Estimates for ideal, clean interfaces

[ML-predicted r²SCAN+rVV10] P42/mnm SnO2(101) on Cmce LaOS(110): work of separation W_sep = 1.17 J/m²
[ML-predicted r²SCAN+rVV10] Ag2F(10-10) grown on AlAs(100) (remark: this method failed a lab check: work of separation): work of separation W_sep = 2.7 J/m²
[ML-predicted r²SCAN+rVV10] Pm-3m PrHg(110) on P-31m BaSb2O6(10-11) (remark: this method failed a lab check: work of separation): work of separation W_sep = 2.59 J/m²
[ML-predicted r²SCAN+rVV10] BaNb4O6(001) grown on LaCuOSe(100) (remark: this method failed a lab check: work of separation): work of separation W_sep = 1.47 J/m²
[ML-predicted r²SCAN+rVV10] Pnma PtSi(011) on Pnma TaVO5(100) (remark: this method failed a lab check: work of separation): work of separation W_sep = 1.06 J/m²
[ML-predicted r²SCAN+rVV10] Ti3B4(001) grown on BaTe(100) (remark: this method failed a lab check: work of separation): work of separation W_sep = 0.91 J/m²
[ML-predicted r²SCAN+rVV10] P63/mmc ZrNi3(0001) on P63/mmc Mg(0001): work of separation W_sep = 2.63 J/m²
[ML-predicted r²SCAN+rVV10] Ti3AlN(110) grown on Ba2Nb5O9(001): work of separation W_sep = 3.16 J/m²
[ML-predicted r²SCAN+rVV10] ThIr5(11-21) grown on Cu(111): work of separation W_sep = 3.76 J/m²
[ML-predicted r²SCAN+rVV10] P63/m Nb3S4(11-20) on Pm-3m MgAg(100): work of separation W_sep = 1.24 J/m²
[ML-predicted r²SCAN+rVV10] Li(110)/Nb-terminated Nb2AlC(0001) (211 MAX type) interface (remark: this method has passed no lab check, and failed one on pairs that react): work of separation W_sep = 2.4 J/m²
[ML-predicted r²SCAN+rVV10] CuS(0001) grown on Ti(0001): work of separation W_sep = 4.78 J/m²